Estimates only: a machine-learned model predicted what each named method would give, and no value below is a calculation or measurement. Some random noise has been added.

The entry for S on O's site next to interstitial Cr in rutile GeO2 (P42/mnm) records the ML-estimated HSE06 Eb for neutral defects (energy cost of separating the pair) as 0.4 eV.
In this work, the binding energy (cost of moving the two defects far apart, all species neutral) for monolayer MoS2 containing one O atom in place of a host S atom and In occupying one Mo site as nearest neighbours at the ML-estimated HSE06 level is about 0.7 eV.
Entry for interstitial Al placed at the RhSb (relaxed from COD 9009911)-on-Si(001) interface (remark: an idealized interface): ML-estimated r2SCAN segregation energy (best interface site versus semiconductor bulk, negative values favour pile-up) = -2.64 eV.
If ML-estimated HSE06 is used for a cluster of two Se and two Te substituted next to a vacancy in Si-I, the resulting vacancy-dopant cluster binding energy (amount by which the neutral cluster lies below all its isolated neutral parts) is 10.7 eV.
The ML-estimated r2SCAN prediction for the best-site segregation energy (interface minus semiconductor interior) of interstitial Pd placed at the Pt-on-Ge(111) interface (remark: an idealized interface) is -1.5 eV.
Entry for a single P atom replacing Si where ErLaO3 meets Si(001) (remark: an idealized interface; a learned potential made the glass): ML-estimated r2SCAN segregation energy (energy change on moving the dopant from inside the semiconductor to its most stable interface site) = -1.0 eV.
Here the interfacial work of separation for Cu(111)/Al-terminated Nb2AlC(0001) with a sheet density of 1.2e15 B atoms per cm² between film and substrate (remark: not checked against measurements) is given by ML-estimated r2SCAN as about 2.0 J/m^2.
The short answer is that the ML-estimated HSE06 complex binding energy for neutral pair from neutral constituents (> 0 is attractive) for the complex formed by interstitial gold and tantalum substituting for silicon (Au_{i}–Ta_{Si}) in zirconium(IV) silicate (I41/amd) is about 3.46 eV.
For the Ni2Ge (Co2Si type)/Ge(001) interface with one Sb atom in place of a host Ge atom (remark: an idealized interface), the energy of segregation (dopant at the optimal interface site minus dopant in the semiconductor) at the ML-estimated r2SCAN level of theory is -1.32 eV.
